{"formula": "tetragonal strontium platinum lithium antimonide Sr2Pt3LiSb4", "sg": "P-4m2", "xc": "ML-r²SCAN", "R(450 nm) [%]": 33.0}